These calculated values have been blurred a little, so none is exact

approximate HSE06 run on alpha-quartz SiO2, Ge on Si's site next to Sn on Si's site (remark: the host may rearrange around Ge_Si–Sn_Si(-2); a lower state of Ge_Si–Sn_Si(-2) may be missing) finished: location of ε(-1/-2) above the valence band edge = 6.07 eV
approximate HSE06 run on polar orthorhombic HfO2, extra O atom between lattice sites and F at a site normally held by O on neighbouring sites (remark: the host may rearrange around F_O–O_i(+2); the host may rearrange around F_O–O_i(+1)) finished: +2/+1 charge-state transition energy above the VBM = 0.67 eV
approximate HSE06 run on rutile TiO2, one F atom in place of a host O atom in the first coordination shell of the Ti vacancy (remark: sensitive to the host's soft mode; the host may rearrange around F_O–v_Ti(+1); F_O–v_Ti can rearrange into a lower defect) finished: ε(+1/-3) referenced to the valence band edge = 1.55 eV
approximate HSE06 run on wurtzite AlN (space group P63mc), V_Al-V_N complex finished: ε(+1/0) − E_V = 1.28 eV
approximate HSE06 run on baddeleyite (ZrO2), nearest-neighbor pair of a vacant O site and a Ga_Zr substitution finished: position of the +1/-1 level above the VBM = 3.45 eV
approximate HSE06 run on alpha-Al2O3, substitutional Be on the Al sublattice finished: transition level for +1/0 relative to the VBM = 0.98 eV